ML-r2SCAN+rVV10 gives ZrAsS4 in P2/m a compression modulus of 35.9 GPa. ML-r2SCAN+rVV10 predicts that Ca2 Pb1 Sr1 Te4 in P2/m has a compression modulus of 40.9 GPa. ML-r2SCAN gives Mg1 Na2 Se3 Te1 in C2/m a compression modulus of 28.1 GPa. ML-r2SCAN+U gives Fe14 O21 Te1 in Cm a compression modulus of 162 GPa. ML-PBEsol predicts that PaTa2Ge2 in I4/mmm has a compression modulus of 170 GPa. ML-r2SCAN predicts that Hf3 Pt4 in R-3 has a compression modulus of 195 GPa. ML-r2SCAN gives Hf6 In5 Zn1 in Cmmm a compression modulus of 109 GPa. ML-r2SCAN gives La12In4Ni6Ag3Ge8 in P3m1 a compression modulus of 71 GPa.